ordered Ba0.875Sr0.125SnO2 (P1), (1-14) surface plane, from the bulk band edges | ML-r2SCAN meta-GGA | VBM depth below vacuum: 3.6 eV
GeSO4 (Pnma), (001) surface plane, from the bulk band edges | ML-HSE06 hybrid DFT | VBM depth below vacuum: 8.4 eV
thallium antimony disulfide (TlSbS2) (C2/c), (110) surface plane, from the bulk band edges | ML-r2SCAN meta-GGA | VBM depth below vacuum: 4.7 eV
Mg2SSe (Cm), (010) surface, from the bulk band edges | ML-HSE06 hybrid DFT | VBM depth below vacuum: 6.9 eV
Fr4GaSb3F16 (P-1), (101) surface, from the bulk band edges | ML-r2SCAN meta-GGA | VBM depth below vacuum: 6.3 eV
KUGeO5 (C2/c), (310) surface plane, from the bulk band edges | ML-HSE06 hybrid DFT | VBM depth below vacuum: 6.5 eV
NaCuSe (Pnma), (100) surface plane, from the bulk band edges | ML-r2SCAN meta-GGA | VBM depth below vacuum: 3.3 eV
C16H18BrNO2 (P2_1), (100) surface plane, from the bulk band edges | ML-HSE06 hybrid DFT | VBM depth below vacuum: 5.9 eV
Ag8ScGa7O16 (C2/m), (100) surface plane, from the bulk band edges | ML-r2SCAN meta-GGA | VBM depth below vacuum: 5.2 eV
Ba3BeO3(O2) (Pma2), (100) surface plane, from the bulk band edges | ML-r2SCAN meta-GGA | VBM depth below vacuum: 3.3 eV
RbGd(SeO3)Cl2 (P-1), (011) surface plane, from the bulk band edges | ML-HSE06 hybrid DFT | VBM depth below vacuum: 8.0 eV
Ti14GeBr8N14F8 (P4mm), (110) surface, from the bulk band edges | ML-r2SCAN meta-GGA | VBM depth below vacuum: 5.7 eV
CuInGe2P4 (P-421m), (201) surface, from the bulk band edges | ML-HSE06 hybrid DFT | VBM depth below vacuum: 5.2 eV
InYTe3 (P-31m), (0001) surface, from the bulk band edges | ML-r2SCAN+rVV10 | VBM depth below vacuum: 5.8 eV
AlCd2In3Ag4Te4S6 (P2), (110) surface, from the bulk band edges | ML-r2SCAN meta-GGA | VBM depth below vacuum: 5.6 eV
AgMgCoF6 (C2/c), (010) surface, from the bulk band edges | ML-r2SCAN+U | VBM depth below vacuum: 6.7 eV